Approximate values: calculated results with some random noise added.

Next is the Sc–F complex (Sc_Hf–F_O) in o-HfO₂ (No. 29), where approximate r2SCAN puts the lowest obtained energy ΔE_min at 4.46 Å defect spacing and charge 0, measured from the closest-pair configuration at about 0.26 eV.
This section concerns BN on LaOBr (remark: this method failed a lab check: barrier for holes), whose hole barrier from LaOBr into BN in approximate r2SCAN+rVV10 with HSE06 band edges is about -1.23 eV.
In this work, the association energy for neutral defects (energy cost of separating the pair) for the vacancy–F complex (V_O–F_O) in rutile SnO₂ at the approximate HSE06 level is 0.8 eV.
In this work, the impurity segregation energy (interface minus bulk Si₀.₅Ge₀.₅) for the Si₀.₅Ge₀.₅/Si(111) heterostructure with an interfacial Ge or Si atom replaced by As (incorporated dose: 1.95x10^14 at/cm2) (remark: the alloy is an ordered stand-in) at the approximate r2SCAN level is -0.1 eV.
In the approximate HSE06 with spin–orbit coupling description of Sn_Si at the a-Ti₀.₅₀Si₀.₅₀/Si contact (sample 23, plane 1, site 2, neighbours: 3 Ti, 3 Si), the ΔE_seg (bulk reference) is -0.27 eV.
What does approximate HSE06 give for the metastable transition level ε(2+/+) measured down from the CBM of an As vacancy (V_As) in zinc blende AlAs? 2.14 eV.
Approximate HSE06 | the Si–Sc complex (Si_Hf–Sc_Hf) in monoclinic HfO₂ (No. 14) | association energy for Fermi level in the middle of the gap (energy cost of separating the pair) | 0.21 eV
The transition level ε(0/-) measured from the VBM that approximate HSE06 assigns to a vacancy of Ge next to interstitial H in zinc-blende SiGe (F-43m, an ordered alloy) (remark: v_Ge–H_i(0) can rearrange into a lower defect; v_Ge–H_i(-1) can rearrange into a lower defect) is -0.04 eV.
